V2AgCu (P4/mmm) by ML-DFT (r2SCAN) => resistivity times mean free path along best axis 10.5 ×10⁻¹⁶ Ω m²
Ba2NiSi (R3m) by ML-r2SCAN+rVV10 => resistivity times mean free path along best axis 20.6 ×10⁻¹⁶ Ω m²
AcMo6Se8 (R-3) by ML-DFT (r2SCAN) => resistivity times mean free path along best axis 39.7 ×10⁻¹⁶ Ω m²
La3Ga4 (Immm) by ML-DFT (r2SCAN) => resistivity times mean free path along best axis 21.8 ×10⁻¹⁶ Ω m²
ScMgAu4Cu2 (P4/mmm) by ML-DFT (r2SCAN) => resistivity times mean free path along best axis 10.3 ×10⁻¹⁶ Ω m²
BaScO2 (P4/mmm) by ML-DFT (r2SCAN) => resistivity times mean free path along best axis 25.3 ×10⁻¹⁶ Ω m²
Ba3ZnIn (Cmcm) by ML-DFT (r2SCAN) => resistivity times mean free path along best axis 24.5 ×10⁻¹⁶ Ω m²
Pt3GaSi2 (I-4) by ML-DFT (r2SCAN) => resistivity times mean free path along best axis 20.1 ×10⁻¹⁶ Ω m²
Ba2PtFe6Ga (R-3m) by ML-DFT (r2SCAN) => resistivity times mean free path along best axis 26.7 ×10⁻¹⁶ Ω m²
MgPdAu3 (P21/m) by ML-DFT (r2SCAN) => resistivity times mean free path along best axis 11.2 ×10⁻¹⁶ Ω m²
Sr8Ag2In (Cm) by ML-DFT (r2SCAN) => resistivity times mean free path along best axis 39.9 ×10⁻¹⁶ Ω m²
BaZn2Al6 (P4/mmm) by ML-DFT (r2SCAN) => resistivity times mean free path along best axis 8.9 ×10⁻¹⁶ Ω m²